Surrogate-model predictions

Fddd TiSi<sub>2</sub>(001)/Fm-3m SrCl<sub>2</sub>(111) interface by ML-r²SCAN+rVV10 (remark: this method failed a lab check: work of separation) -> W<sub>sep</sub> 0.88 J/m2
P42/mnm TaO2(100) on P6/mmm MgB2(10-10) by ML-r²SCAN+rVV10 -> W<sub>sep</sub> 2.06 J/m2
P4/mbm Nb3B2(110) on I41/amd WB(001) by ML-r²SCAN+rVV10 -> W<sub>sep</sub> 4.99 J/m2
Fd-3m LuIr<sub>2</sub>(100)/Pm-3n Nb<sub>3</sub>Au(111) interface by ML-r²SCAN+rVV10 -> W<sub>sep</sub> 4.86 J/m2
BeO(10−10)/Ca(001) interface by ML-r²SCAN+rVV10 (remark: this method failed a lab check: a work of adhesion's change between two substrates) -> W<sub>sep</sub> 0.53 J/m2
Cmcm ZrGe<sub>2</sub>(010)/Fd-3m LuIr<sub>2</sub>(111) interface by ML-r²SCAN+rVV10 -> W<sub>sep</sub> 3.77 J/m2
Fm-3m ErSb(100)/I4<sub>1</sub>/amd YSi<sub>2</sub>(001) interface by ML-r²SCAN+rVV10 -> W<sub>sep</sub> 1.16 J/m2
4H SiC(11-20)/P4/mmm TlAlF<sub>4</sub>(001) interface by ML-r²SCAN+rVV10 -> W<sub>sep</sub> 0.54 J/m2
Pm-3m Ba<sub>3</sub>SnO(110)/P6/mmm MgB<sub>2</sub>(10-11) interface by ML-r²SCAN+rVV10 -> W<sub>sep</sub> 0.92 J/m2
P6<sub>3</sub>/mcm Hf<sub>5</sub>Si<sub>3</sub>(10-10)/Cmcm Sr<sub>2</sub>Ta<sub>2</sub>O<sub>7</sub>(010) interface by ML-r²SCAN+rVV10 (remark: this method failed a lab check: work of separation) -> W<sub>sep</sub> 2.16 J/m2
C2/m NbAs<sub>2</sub>(001)/I4/mmm In(101) interface by ML-r²SCAN+rVV10 -> W<sub>sep</sub> 2 J/m2
Cmcm Ca<sub>3</sub>VN<sub>3</sub>(100)/Pbcn CaNb<sub>2</sub>O<sub>6</sub>(010) interface by ML-r²SCAN+rVV10 -> W<sub>sep</sub> 1.37 J/m2
P42/mnm RuO2(110) on P6/mmm YB2(10-11) by ML-r²SCAN+rVV10 -> W<sub>sep</sub> 3.47 J/m2
P6<sub>3</sub>/mmc PdTe(10-10)/Pna2<sub>1</sub> BiInO<sub>3</sub>(100) interface by ML-r²SCAN+rVV10 (remark: this method failed a lab check: work of separation) -> W<sub>sep</sub> 0.56 J/m2
Fm-3m Pb(100)/Fm-3m NaF(100) interface by ML-r²SCAN+rVV10 (remark: this method failed a lab check: work of separation) -> W<sub>sep</sub> 0.24 J/m2
P6<sub>3</sub>/mmc AuSn(10-10)/Pnma PdGe(111) interface by ML-r²SCAN+rVV10 -> W<sub>sep</sub> 1.86 J/m2
P2/c GdTaO<sub>4</sub>(001)/R-3c NaNO<sub>3</sub>(10-11) interface by ML-r²SCAN+rVV10 -> W<sub>sep</sub> 0.64 J/m2
Pm-3m ScPt3(110) on P6/mmm Li3N(10-10) by ML-r²SCAN+rVV10 (remark: this method failed a lab check: work of separation) -> W<sub>sep</sub> 2.36 J/m2
Fm-3m Pt(100)/I4/mcm TiSb<sub>2</sub>(101) interface by ML-r²SCAN+rVV10 -> W<sub>sep</sub> 3.85 J/m2
R3m GeTe(11-20)/Ama2 Sr<sub>2</sub>SnS<sub>4</sub>(010) interface by ML-r²SCAN+rVV10 -> W<sub>sep</sub> 0.46 J/m2
P4/mmm TiAl(101)/I4/mcm Mo<sub>5</sub>Si<sub>3</sub>(101) interface by ML-r²SCAN+rVV10 -> W<sub>sep</sub> 4.04 J/m2
P6/mmm HfB<sub>2</sub>(10-11)/P4/mbm Mo<sub>3</sub>B<sub>2</sub>(100) interface by ML-r²SCAN+rVV10 -> W<sub>sep</sub> 4.36 J/m2
I4/mcm Nb<sub>5</sub>Si<sub>3</sub>(100)/Pm-3m TmIn<sub>3</sub>(100) interface by ML-r²SCAN+rVV10 -> W<sub>sep</sub> 2.91 J/m2
I4/mmm Y<sub>2</sub>BiO<sub>2</sub>(001)/Cmcm TiSi<sub>2</sub>(010) interface by ML-r²SCAN+rVV10 -> W<sub>sep</sub> 2.6 J/m2
Im-3m Fe(110)/Pm-3m Ca<sub>3</sub>SnO(100) interface by ML-r²SCAN+rVV10 (remark: this method failed a lab check: work of separation) -> W<sub>sep</sub> 1.13 J/m2
Fdd2 Ba3P4(010) on I4/m CsAgO(110) by ML-r²SCAN+rVV10 -> W<sub>sep</sub> 0.79 J/m2
Fm-3m Yb(110)/I-4 Ni<sub>3</sub>P(110) interface by ML-r²SCAN+rVV10 -> W<sub>sep</sub> 2.43 J/m2
R-3m PtTe(0001)/I-42d AgGaSe<sub>2</sub>(101) interface by ML-r²SCAN+rVV10 (remark: this method failed a lab check: work of separation) -> W<sub>sep</sub> 0.4 J/m2
I4/mmm Y<sub>2</sub>BiO<sub>2</sub>(001)/P6<sub>3</sub>/mmc Tm(10-10) interface by ML-r²SCAN+rVV10 -> W<sub>sep</sub> 2.65 J/m2
Fm-3m Al(100)/Pm-3m LaMg(110) interface by ML-r²SCAN+rVV10 -> W<sub>sep</sub> 2.11 J/m2
P6222 NbGe2(0001) on Pm-3m ScPd3(111) by ML-r²SCAN+rVV10 -> W<sub>sep</sub> 3.42 J/m2
Pm-3m ScPt<sub>3</sub>(111)/R-3c Ti<sub>2</sub>O<sub>3</sub>(01-12) interface by ML-r²SCAN+rVV10 -> W<sub>sep</sub> 2.75 J/m2